According to ML-r2SCAN+U, Sn3MnK2O8 in R3m, #160 has a mh* of 5.6 m_0.